Approximate values from a learned model for real and hypothetical materials (not simulated directly):

compound & symmetry & case & functional & remark & result \\
\hline
In$_2$TeSe$_4$ & I4/m & (3 1 0) facet & ML-r2SCAN & - & E$_{vac}$ − E$_{VBM}$ 5.85 eV \\
HfIr$_3$ deposited on GaSb(001) & - & - & ML-r2SCAN with HSE06 band edges & this method failed a lab check & electron injection barrier 0.43 eV \\
PdZrO$_3$ & P2$_1$ & at T = 300 K & ML-r2SCAN & - & lattice contribution to thermal conductivity in the isotopically pure limit 9.0 W/m·K \\
largely disordered Ir3Nb on amorphous Al2O3 & - & - & ML-r2SCAN & a learned potential made the glass & work of adhesion W$_{ad}$ for rigid separation 2.76 J m⁻² \\
HfO$_2$/crystalline AlMo interface & - & - & ML-r2SCAN & a learned potential made the glass; this method failed a lab check & metal gate effective work function 3.74 eV \\
Sr$_2$Mg$_2$O$_2$TeSe & P3m1 & - & ML-r2SCAN & - & high-frequency dielectric constant 4.43 \\
crystalline W3Rh on amorphous HfO2 & - & - & ML-r2SCAN & a learned potential made the glass; this method failed a lab check & metal gate effective work function 4.16 eV \\
Ba16Al21Ga32Ni8Pd3 & Pmm2 & - & ML-r2SCAN & - & formation energy from the elements -0.49 eV per atom \\